Estimates, from a fitted model

For each compound: ML-estimated formation enthalpy [eV/atom]; ML-estimated coefficient of linear thermal expansion [10⁻⁶/K]; ML-estimated volume per atom [Å³]; ML-estimated polycrystalline bulk modulus [GPa]
FeAs9 (Fm-3m): -0.07 13.6 19.8 71
Cs2NaPrCl6: -2.49 33.4 32 20.3
CdSb2: -0.03 8.9 31 34.4
YbO12: -0.56 23.7 15.3 16.2
SbSn2: -0.07 17.5 28 48.2
RbAgS: -0.79 27.8 27 25.9
Al4Ge3Te12: -0.38 12.0 32 23.3
Ba2Fe2BiF13: -3.07 15.7 14.5 47.6